Machine-learning estimates for possibly hypothetical materials (not simulated directly)

tetragonal ordered PbTe₀.₂S₀.₈(130) surface [I4/m], from the bulk band edges by ML-HSE06 → VBM depth below vacuum 4.52 eV